Approximate values: calculated results with some random noise added.

Approximate r2SCAN+rVV10 with HSE06 band edges n-type SBH for R-3m GaGeTe(0001) with a Fd-3m SrPd2(111) overlayer (remark: this method failed a lab check: a barrier's change between two metals on one substrate): about 0.6 eV.
The approximate r2SCAN with HSE06 band edges data give the n-type SBH for the La/AlP(110) contact (remark: this method failed a lab check: a barrier's change between two contacts on one III–V crystal; this method failed a lab check: a barrier's change between two nitrides or other such compounds on Si or Ge) as about 0.1 eV.
The approximate r2SCAN with HSE06 band edges prediction for the n-type SBH of the NbAu2/AlGaAs2(110) contact (remark: this method failed its lab check) is 1.0 eV.
For reference, the approximate r2SCAN+rVV10 with HSE06 band edges n-type SBH for Imma Zn2SnO4(001) [spinel (100)] with an I4/mmm NbGa3(001) overlayer (remark: this method failed a lab check: a barrier's change between two metals on one substrate) is -0.2 eV.
What does approximate r2SCAN with HSE06 band edges give for the n-type SBH of TiH2 on AlGaN2(000-1) (remark: this method failed its lab check)? about 2.38 eV.
Estimated n-type SBH for LaOs2 on Si(001) (remark: this method failed its lab check) (approximate r2SCAN with HSE06 band edges): -0.10 eV.
For Al3Sc(111) on Si3N4(10−10) (β-silicon nitride structure), approximate r2SCAN+rVV10 with HSE06 band edges gives the n-type SBH as 3.12 eV.
The predicted n-type SBH for P4/mmm FePt(101) on C2/c SrGa4O7(100) (remark: this method failed a lab check: a barrier's change between two metals on one substrate), using approximate r2SCAN+rVV10 with HSE06 band edges, is 1.4 eV.
System: PtGe2 on GaP(001) (remark: this method failed a lab check: a barrier's change between two contacts on one III–V crystal; this method failed a lab check: a barrier's change between two nitrides or other such compounds on Si or Ge); functional: approximate r2SCAN with HSE06 band edges; n-type SBH: about 1.39 eV.
Approximate r2SCAN with HSE06 band edges | Ru on Ga2AsP(110) (remark: this method failed a lab check: a barrier's change between two contacts on one III–V crystal; this method failed a lab check: a barrier's change between two nitrides or other such compounds on Si or Ge) | n-type SBH | 1.0 eV
Next is RhGa on Si(110) (remark: this method failed its lab check), where approximate r2SCAN with HSE06 band edges puts the n-type SBH at about 0.1 eV.
For LaRh2 on 4H-SiC(000-1) (remark: this method failed its lab check), we find the approximate r2SCAN with HSE06 band edges n-type SBH to be about 1.1 eV.
System: C2/m HgCdO2(100) with a Pnma Ni3B(001) overlayer (remark: this method failed a lab check: a barrier's change between two metals on one substrate); functional: approximate r2SCAN+rVV10 with HSE06 band edges; n-type SBH: about 0.69 eV.
In approximate r2SCAN+rVV10 with HSE06 band edges, the n-type SBH associated with Rh(111) on YF3(111) (β-YF3 structure) is 4.0 eV.
